Estimates for ideal, clean interfaces

Compound & Theory & Remark & Interface separation energy [J m⁻²] \\
\hline
MoP(10-11) deposited on CaBr$_2$(010) & estimated r²SCAN+rVV10 & this method failed a lab check: work of separation & 0.88 \\
La$_2$Sn$_2$O$_7$(100) deposited on CaWO$_4$(001) & estimated r²SCAN+rVV10 & - & 1.22 \\
Os(10-10) deposited on InP(100) & estimated r²SCAN+rVV10 & this method failed a lab check: work of separation & 3.47 \\
Cs$_2$PbCl$_6$(111) deposited on SnS$_2$(0001) & estimated r²SCAN+rVV10 & - & 0.21 \\